{"formula": "Sr17CaNb3Ge12Ru3", "sg": "C2/m", "xc": "ML-DFT (r2SCAN)", "reflectance (650 nm) [%]": 43.3}
{"formula": "CaCdZn2", "sg": "Cmcm", "xc": "ML-DFT (r2SCAN)", "reflectance (650 nm) [%]": 68.2}
{"formula": "Ca2Ni2Ge3", "sg": "Cmcm", "xc": "ML-DFT (r2SCAN)", "reflectance (650 nm) [%]": 45.7}
{"formula": "La2TiCu2Te2Ru", "sg": "Pm", "xc": "ML-DFT (r2SCAN)", "reflectance (650 nm) [%]": 45.3}
{"formula": "Ca3CdSn3", "sg": "P222", "xc": "ML-DFT (r2SCAN)", "reflectance (650 nm) [%]": 53.2}
{"formula": "Mg8AgBi2", "sg": "Cm", "xc": "ML-DFT (r2SCAN)", "reflectance (650 nm) [%]": 65.9}
{"formula": "Sc2GaAg2Ge3", "sg": "Pnma", "xc": "ML-DFT (r2SCAN)", "reflectance (650 nm) [%]": 57.3}
{"formula": "TaSi", "sg": "Pnma", "xc": "ML-DFT (r2SCAN)", "reflectance (650 nm) [%]": 56.4}
{"formula": "Ho2Ni2Cl", "sg": "Cmmm", "xc": "ML-DFT (r2SCAN)", "reflectance (650 nm) [%]": 47.8}
{"formula": "Y3Mg15ZnGa18", "sg": "P-42m", "xc": "ML-DFT (r2SCAN)", "reflectance (650 nm) [%]": 73.9}
{"formula": "PtZnSi", "sg": "Pnma", "xc": "ML-DFT (r2SCAN)", "reflectance (650 nm) [%]": 59.0}
{"formula": "CuAgAuGa", "sg": "F-43m", "xc": "ML-DFT (r2SCAN)", "reflectance (650 nm) [%]": 89.4}
{"formula": "HfAl3Ir2Rh", "sg": "P-31c", "xc": "ML-DFT (r2SCAN)", "reflectance (650 nm) [%]": 51.6}
{"formula": "Zn2HfPt3", "sg": "Cmmm", "xc": "ML-DFT (r2SCAN)", "reflectance (650 nm) [%]": 56.3}
{"formula": "MgNbNi2Hf2", "sg": "R3m", "xc": "ML-DFT (r2SCAN)", "reflectance (650 nm) [%]": 54.2}
{"formula": "Ta2NbW3", "sg": "Cmmm", "xc": "ML-DFT (r2SCAN)", "reflectance (650 nm) [%]": 55.8}